1. amorphous Si$_{0.43}$Y$_{0.27}$Sc$_{0.22}$Al$_{0.08}$O$_{1.715}$: ML-r2SCAN meta-GGA (remark: a learned potential made the glass) ΔE$_{form}$ -3.4 eV atom⁻¹
2. amorphous Si72Sc28 oxynitride with 39% N: ML-r2SCAN meta-GGA (remark: a learned potential made the glass) ΔE$_{form}$ -2.3 eV atom⁻¹